ML-r2SCAN+rVV10 predicts that Ga2AlH4N2 (Imm2) has an electron band mass of 0.57 m₀.
ML-r2SCAN+rVV10 predicts that Mn3Rb2Te4 (Fmmm) (remark: without LO-TO splitting) has a highest optical phonon frequency at Γ of 222 cm-1.
ML-r2SCAN+rVV10 with HSE06 band edges predicts that the hexagonal NbB2(0001)/cubic BaO(100) interface (remark: this method failed a lab check) has an E_c − E_F at the interface of 0.72 eV.
ML-r2SCAN+rVV10 gives amorphous Sb68Si17Mg15 oxide (remark: a learned potential made the glass) a per-atom formation energy of -1.89 eV atom⁻¹.